At the ML-r2SCAN+rVV10 level, RbNdSe2 [R-3m] shows a widest phonon gap of 1 cm-1.
At the ML-r2SCAN+rVV10, against HSE06's band edges level, a Sb_Te center in Bi3InTe6 [R3m] shows a defect's deepest level, from the nearer band edge of 0.14 eV.